Surrogate-model predictions for real and hypothetical materials:

With ML-r2SCAN, we obtain for Sc4Mg5Zr (P6/mmm) an optical dielectric constant (imaginary part, 633 nm) of 16. Calculations on the (010) facet of InIrO3 (Pnma) (from the bulk band edges) with ML-HSE06 yield an electron affinity (EA) of 4.0 eV. Calculations on Nb3V5Ir4B8 (Pm) with ML-r2SCAN yield a resistivity × MFP along the best axis of 11 ×10⁻¹⁶ Ω m². With ML-r2SCAN+U, we obtain for CaTe(TeH) (P32) (at 300 K) a volumetric specific heat at constant volume of 1.3 MJ/(m³ K). With ML-r2SCAN+U+rVV10, we obtain for Rb2CoF4 (I4/mmm) a ΔE to next CB (same spin) of 0.5 eV. With ML-r2SCAN+U, we obtain for SrW8O24 (I-42m) an energy of the lowest plasmon mode of 2 eV. With ML-r2SCAN, we obtain for YbNiGa5 (P4/mmm) a bulk modulus (K) of 86 GPa. Calculations on CaLaPtCu (Amm2) with ML-r2SCAN yield an electronic DOS at the Fermi energy of 0.69 per eV per atom. Calculations on Ra8Hg4Ga3Bi (Pm-3m) with ML-PBEsol yield a Young's modulus E of 35 GPa. With ML-r2SCAN, we obtain for Y6ZnGe2Se14 (P3) a largest longitudinal open-circuit electric field per unit uniaxial stress of 229 mV m/N. With ML-r2SCAN shifted to the HSE06 gap, we obtain for Al2O2Se (P63/mmc) an absorption coefficient at 589 nm from direct transitions of 0 per μm. With ML-r2SCAN, we obtain for Sr8Ga3BiAu24 (C2/m) a solar absorptance of an opaque sample of 37 %. Calculations on amorphous silicon germanium oxynitride (Si0.84Ge0.16O0.615N0.923) with ML-r2SCAN with HSE06's shift (remark: a learned potential made the glass; this method failed a lab check) yield a refractive index (633 nm) of 1.86. With ML-r2SCAN+rVV10, we obtain for LiInTeS (Cc) an estimated derivative of the band gap with respect to ln V of -2.1 eV. With ML-r2SCAN+rVV10, we obtain for CoAl(110) on CdF2(111) (fluorite structure) (remark: this method failed a lab check) a wetting angle θ of 129 degrees. With ML-r2SCAN, we obtain for Sc2Te9Ge (Cm) an optical dielectric constant (imaginary part, 633 nm) of 18. Calculations on HfTi3Ir3PdRh4Au4 (P1) with ML-r2SCAN yield an electronic DOS at the Fermi energy of 0.48 per eV per atom. Calculations on NdTe(100) on top of Zr2Ni(101), fit 4 with ML-r2SCAN+rVV10 yield a ΔΦ (NdTe relative to Zr2Ni) of -0.5 eV. With ML-r2SCAN+rVV10, we obtain for Na4ScSiAgIr2Se10 (R-3) a C33 of 69 GPa. Calculations on YMg2Ag4Zn (R-3m) with ML-r2SCAN yield a bulk modulus (K) of 71 GPa. Calculations on Y2InSi (Fm-3m) with ML-r2SCAN yield a visible light transmittance of a 10 nm film of 22 %. With ML-r2SCAN, we obtain for Zn6Ag6TeAu10S (Immm) a C11 of 148 GPa. Calculations on CsTl2Al3F12 (R-3m) with ML-r2SCAN+U shifted to the HSE06 gap yield an Abbe number (ν_d) of 51. Calculations on Sb2Se2S (Pnma) with ML-r2SCAN yield a D_calc of 5.2 g cm⁻³.